Predictions of a model fitted to DFT for known or invented materials

ML-DFT-r2SCAN gives rhombohedral NbGaBa<sub>2</sub>O<sub>6</sub> (10-14) (No. 166) an ionization potential of 5.13 eV.